According to ML-DFT-PBEsol, the (103) surface of PtAu2Cd5 (Immm) has a workfunction of 4.28 eV.